According to ML-r²SCAN with HSE06 band edges, 6H-SiC(000-1) covered by α-FeSi<sub>2</sub> (remark: this method failed a lab check) has a Schottky barrier height for electrons of 0.86 eV.
At the ML-LDA level, Pd5GeSn [P4/m] shows a shear modulus G of 61 GPa.
According to ML-r2SCAN, the (011) surface plane of Ge5 Rh3 Tb2 [Ibam] has an electron work function of 4.18 eV.
According to an ML model of a dielectric-dependent hybrid+SOC, PbSnO3/KNbO3 on LaScO3(001) (remark: this method failed a lab check) has a ΔE<sub>c</sub> (KNbO<sub>3</sub> relative to PbSnO<sub>3</sub>) of -0.58 eV.
At the ML-r2SCAN level, Nb4V2Ga3C3 [C2/c] shows a predicted band-gap energy of 0.00 eV.
At the ML-r²SCAN+rVV10 level, amorphous Zr<sub>0.74</sub>Ca<sub>0.26</sub>O<sub>1.74</sub> (remark: a learned potential made the glass) shows an elastic modulus (E) of 119 GPa.
At the ML-r²SCAN+rVV10 level, Pd(001) on a HfC(001) substrate (remark: this method failed a lab check) shows a reversible work per unit area to separate the interface into two free surfaces of 3.36 J/m^2.
At the ML-r2SCAN level, Ba1 Co3 Si2 [P6/mmm] shows a predicted band-gap energy of 0.00 eV.
According to ML-HSE06, HVS [P21/c] has a predicted band-gap energy of 1.16 eV.
According to ML-r²SCAN+rVV10, As12 Cs18 Mo3 P2 Si2 [P-1] has a hole eff. mass of 6.4 m_0.
According to ML-r²SCAN+rVV10 with HSE06 band edges, Fe(110) on a Sc<sub>2</sub>Si<sub>2</sub>O<sub>7</sub>(110) substrate has a Schottky barrier height for electrons of 1.82 eV.
According to ML-r²SCAN+rVV10, amorphous Hf<sub>0.61</sub>Ti<sub>0.19</sub>Al<sub>0.12</sub>Si<sub>0.08</sub>O<sub>1.94</sub> (remark: a learned potential made the glass) has a mass density (ρ) of 7.31 g/cm^3.
At the ML-r²SCAN+rVV10 with HSE06 band edges level, monolayer antimonene on V(110) (remark: this method failed a lab check) shows a Schottky barrier height for electrons of 0.79 eV.
At the ML-r2SCAN level, Ba2 Li1 Mn2 N3 [C2/m] shows a m<sub>e</sub>* of 1.22 m_0.
At the ML-r²SCAN+rVV10 level, P-6m2 MoC(10-10) on P4/nmm WO3(001) (remark: this method failed a lab check) shows a work per unit area to separate the interface into two free surfaces of 0.61 J/m^2.
At the ML-r2SCAN level, a dilute Ag solute in Cr [Im-3m] shows an enthalpy of dissolution of the solute from its elemental form of 1.91 eV.